These calculated values have been blurred a little, so none is exact.

For the lowest energy found at a separation of 3.15 Å relative to the nearest-neighbor pair (charge state +1) of a sulfur-for-carbon substitution adjacent to a scandium-for-silicon substitution in 4H-SiC, approximate r2SCAN yields 0.12 eV.
With approximate PBE0, the (+1/0) donor level above the valence band for a fluorine-for-oxygen substitution adjacent to a vacancy on the oxygen sublattice in wurtzite BeO (P63mc) is about 7.63 eV.
For the conduction band offset (CdSe relative to Hg0.5625Cd0.4375S0.125Se0.875) of the Hg0.5625Cd0.4375S0.125Se0.875–CdSe heterointerface, strained to ZnTe (001), approximate HSE06+SOC yields 0.6 eV.
The value we adopt for the approximate r2SCAN+rVV10 with HSE06 band edges valence band offset (HfSe2 relative to MoTeSe) of MoTeSe/HfSe2 bilayer (remark: this method failed a lab check: barrier for holes) is 0.14 eV.
What does approximate r2SCAN (VASP, on a learned potential's structure, cutoff ev: 450, grain ang: 13.5, mesh ang: 32, relaxed ang: 9.5) give for the segregation energy normalised per defect of a Σ = 5 (210) copper grain boundary modeled in a 2-fold cell with sulfur segregated to the tight substitutional site? -1.02 eV.
Property: conduction band offset (In0.0625Al0.9375P0.5625Sb0.4375 relative to GaAs); system: GaAs/In0.0625Al0.9375P0.5625Sb0.4375 on GaAs(110); approximate HSE06+SOC value: about -0.18 eV.
The short answer is that the approximate dielectric-dependent hybrid+SOC valence band offset (YLuO3 relative to CaZr0.75Ti0.25O3) for the YLuO3–CaTi0.25Zr0.75O3 heterointerface, strained to CaZr0.75Ti0.25O3 (001) is 0.62 eV.
Estimated E_seg,min for Ni alloyed with Na (T = 700 K) (approximate r2SCAN): -1.04 eV.
According to approximate r2SCAN, the binding energy for N_C• + V_C′ ⇌ (N_C–V_C)× (energy released on pairing) for the nitrogen-vacancy (NV) center in diamond (C) equals 3.7 eV.
Based on approximate r2SCAN+rVV10 with HSE06 band edges, the conduction band offset (TaRuSb relative to Ba2BiSbO6) for TaRuSb (110)/Ba2BiSbO6 (10-14) is estimated at 0.23 eV.
